Estimates, from a fitted model

For each compound: ML-estimated thermal conductivity [W m⁻¹ K⁻¹]; ML-estimated shear modulus [GPa]; ML-estimated Debye temperature [K]
MoSmAs (F4̄3m): 6.0 58 289
CaMn2N0.02Bi1.98: 3.37 22.2 192
VP₀.₉N₀.₁O₄: 3.99 49.7 531
Hf0.16Sc2Ge1.84O7: 4.77 71 581
AuSc₂: 10.0 35.8 260
CdGaAsTe: 4.49 25.4 222
MnAsSe₃: 3.41 17.8 195
Sc₄Br₅: 1.42 18.7 239
CuS₂O₅: 2.70 11.8 262
Na2YLuF8 (I41/a): 3.59 32.7 366
ZrSbI₇: 0.55 6.7 112
Se0.96Te0.04: 1.05 10.2 153
Cd₀.₉₈Cu₀.₀₂O₂H₀.₂₄: 2.77 27.3 304
NiAlSc: 20.0 47.6 407
Ti₂KNdO₆ (Pm3̄m): 3.40 102 561
Bi₂Ba₃O₆: 1.21 24.4 223